{"compound": "O5OsTl2", "space_group": "Pnma", "system": "at 300 K", "method": "ML-r2SCAN", "κL (isotopically pure) [W/(m K)]": 0.65}
{"compound": "Hf3O3N2", "space_group": "Cmcm", "method": "ML-r2SCAN", "average lattice thermal conductivity κL at 300 K without isotope scattering (Boltzmann transport equation, r2SCAN) [W/(m K)]": 15.8}
{"compound": "AsMg2N3", "space_group": "Cmc2_1", "method": "ML-r2SCAN", "average lattice thermal conductivity κL at 300 K without isotope scattering (Boltzmann transport equation, r2SCAN) [W/(m K)]": 44}
{"compound": "Ga4InS7", "space_group": "P2/m", "system": "at 300 K", "method": "ML-r2SCAN+rVV10", "κL (isotopically pure) [W/(m K)]": 2.15}
{"compound": "SrCa2SnTe4", "space_group": "Cm", "method": "ML-r2SCAN", "average lattice thermal conductivity κL at 300 K without isotope scattering (Boltzmann transport equation, r2SCAN) [W/(m K)]": 1.56}
{"compound": "La6As4O15", "space_group": "P-1", "system": "temperature: 300", "method": "ML-r2SCAN", "average lattice thermal conductivity κL at 300 K without isotope scattering (Boltzmann transport equation, r2SCAN) [W/(m K)]": 1.55}
{"compound": "Ba5In2Se6", "space_group": "R-3m", "system": "at 300 K", "method": "ML-r2SCAN", "κL (isotopically pure) [W/(m K)]": 1.54}
{"compound": "AlAuCuInS4", "space_group": "P3", "method": "ML-r2SCAN+rVV10", "average lattice thermal conductivity κL at 300 K without isotope scattering (Boltzmann transport equation, r2SCAN) [W/(m K)]": 1.07}
{"compound": "Mg3Po4Zn", "space_group": "P-43m", "system": "at 300 K", "method": "ML-r2SCAN+rVV10", "κL (isotopically pure) [W/(m K)]": 5.5}
{"compound": "Y2SiO5 (yttrium orthosilicate)", "space_group": "P2_1/c", "system": "at 300 K", "method": "ML-r2SCAN", "κL (isotopically pure) [W/(m K)]": 2.99}
{"compound": "AcOF (actinium oxyfluoride)", "space_group": "P4/mbm", "system": "at 300 K", "method": "ML-r2SCAN", "κL (isotopically pure) [W/(m K)]": 8.0}
{"compound": "AlGeMgNdTe2", "space_group": "Cm", "system": "at 300 K", "method": "ML-r2SCAN", "κL (isotopically pure) [W/(m K)]": 2.60}
{"compound": "Bi2H7C2O2", "space_group": "I4/mmm", "system": "at 300 K", "method": "ML-r2SCAN", "κL (isotopically pure) [W/(m K)]": 2.48}
{"compound": "Ba3Ga5Sb3As2P2", "space_group": "P-1", "method": "ML-r2SCAN+rVV10", "average lattice thermal conductivity κL at 300 K without isotope scattering (Boltzmann transport equation, r2SCAN) [W/(m K)]": 2.18}
{"compound": "AgBaSbSr", "space_group": "F-43m", "system": "at 300 K", "method": "ML-r2SCAN+rVV10", "κL (isotopically pure) [W/(m K)]": 0.98}
{"compound": "Mg4STe3", "space_group": "P-4m2", "method": "ML-r2SCAN", "average lattice thermal conductivity κL at 300 K without isotope scattering (Boltzmann transport equation, r2SCAN) [W/(m K)]": 9.3}
{"compound": "BiHoTe3", "space_group": "R3m", "system": "at 300 K", "method": "ML-r2SCAN+rVV10", "κL (isotopically pure) [W/(m K)]": 2.24}
{"compound": "Ba2O8Ti3", "space_group": "Amm2", "system": "at 300 K", "method": "ML-r2SCAN", "κL (isotopically pure) [W/(m K)]": 3.03}
{"compound": "Sc7Ga7P3N19", "space_group": "C2/c", "method": "ML-r2SCAN", "average lattice thermal conductivity κL at 300 K without isotope scattering (Boltzmann transport equation, r2SCAN) [W/(m K)]": 7.6}
{"compound": "Co3Cu2O11Si3", "space_group": "R3m", "method": "ML-r2SCAN", "average lattice thermal conductivity κL at 300 K without isotope scattering (Boltzmann transport equation, r2SCAN) [W/(m K)]": 4.0}
{"compound": "KLiO4Y2", "space_group": "Cmcm", "method": "ML-r2SCAN", "average lattice thermal conductivity κL at 300 K without isotope scattering (Boltzmann transport equation, r2SCAN) [W/(m K)]": 5.7}
{"compound": "SnTe4Zn2", "space_group": "Pnma", "method": "ML-r2SCAN", "average lattice thermal conductivity κL at 300 K without isotope scattering (Boltzmann transport equation, r2SCAN) [W/(m K)]": 2.70}
{"compound": "Sc2Ga5Ni3O15", "space_group": "Pm-3", "system": "at 300 K", "method": "ML-r2SCAN+U", "κL (isotopically pure) [W/(m K)]": 6.8}
{"compound": "BaLaO5PdSm", "space_group": "P4/mbm", "system": "at 300 K", "method": "ML-r2SCAN", "κL (isotopically pure) [W/(m K)]": 2.53}